Values estimated by a neural network for known or invented materials (not simulated directly):

1. potassium niobium oxide K5NbO5 (C2/c), (1 1 -1) slab: ML-DFT (r2SCAN) ionisation energy 2.72 eV
2. Mg2Zn3CdSe6 (I-42d), (103) surface: ML-r²SCAN+rVV10 ionisation energy 6.10 eV
3. AgRhSe2 (P21/m), (100) surface: ML-DFT (r2SCAN) ionisation energy 5.36 eV
4. HoNbO4 (P-1), (01-1) surface: ML-DFT (r2SCAN) (remark: 4f levels left out) ionisation energy 7.22 eV
5. rubidium titanium oxide Rb4TiO4 (P21/c), (0 2 1) slab: ML-DFT (r2SCAN) ionisation energy 3.02 eV
6. Sr2ZnN2 (I4/mmm), (110) surface: ML-DFT (r2SCAN) ionisation energy 3.25 eV
7. calcium platinum tin oxide CaPt2SnO6 (P2/m), (1 1 -1) slab: ML-DFT (r2SCAN) ionisation energy 5.14 eV
8. barium yttrium tin selenide BaY2SnSe6 (Ima2), (1 1 0) slab: ML-DFT (r2SCAN) ionisation energy 5.69 eV